Estimates, from a fitted model

# ML-estimated band gap [eV]; ML-estimated bulk modulus [GPa]
SmAgS2 (Fm-3m): 2.14, 65
Hg5CoInS8: 1.43, 57
ZnAlSbSe (R3m, #160): 1.73, 59
Ag2Te0.4Se0.6: 0.11, 60
Ba0.18Sr2.82Sc2O5S: 4.38, 100
Sr4Sm2Fe2O9: 1.61, 110
CrCl0.08Sb0.92Se3: 0.71, 42
In0.1Pb0.9Te0.45Se0.35S0.2: 0.45, 42
RbScTe2: 1.70, 31
Ga1.9Sn0.1O3: 4.92, 180
CsHgPS2.4Se0.6: 2.60, 17
SnZr0.25Ti0.75S3: 0.97, 32
Al0.99V0.01F3: 6.71, 38
Ba0.8Sr0.2Tb2Te4: 1.33, 41
Sr3Si3Bi2O12: 3.76, 80
Tl2AgIBr2: 2.45, 22
In2AgSbSe2: 0.65, 46
Pb0.93Sr0.07Se: 0.33, 51
Ag2ZnSiTe4: 1.60, 43
K2Ga2S5: 2.99, 25
ZnPt2O6F17: 2.28, 18
Pd(ClO3)2 (Pbca): 2.36, 16
InBi2HS4: 1.33, 38
LaSrSbO: 1.37, 59